Rough figures, taken from calculations and perturbed at random.

In the case of Pd20Te7(01-12) [R-3]/TiGe2(111) [Fddd], the work of separation W_sep from approximate r2SCAN+rVV10 is 2.4 J/m^2.
With approximate r2SCAN with HSE06 band edges, the barrier height ΦBn for VNi2Ga on ZnO(000-1) (remark: this method failed its lab check) is -0.09 eV.
For the (-1/0) defect level above the top of the valence band for Re replacing Mo neighboring a S vacancy in 2H-molybdenum disulphide, the approximate r2SCAN value is 0.4 eV.
Note that the approximate PBE0 (-2/-1) defect level above the top of the valence band for La replacing Hf neighboring Nb replacing Hf in m-hafnia is about 5.17 eV.
The approximate HSE06 + SOC number for the E_seg (bulk → site) of the arsenic dopant replacing germanium at site 3 of atomic plane 3 (coordinated by 3 Ge and 1 Si) at the interface between Si0.5Ge0.5 and amorphous Ti0.33(Si,Ge)0.67, sample 3 is -0.4 eV.
Within the approximate r2SCAN+rVV10 with HSE06 band edges approximation, the barrier height ΦBp for PbS(100) [Fm-3m] covered by Bi(01-12) [R-3m] (remark: this method failed a lab check: a barrier's change between two metals on one substrate) takes the value about 0.8 eV.
In approximate r2SCAN, the migration energy along [0 0 1] associated with Zn migration by the vacancy mechanism in Ga2O3 (C2/m, β-phase, on Ga's site, paired with a vacancy of Ga, charge -4) (remark: The guest and the vacancy have formal charges of one sign, so they may repel, and be kept together only by the definition) is 2.2 eV.
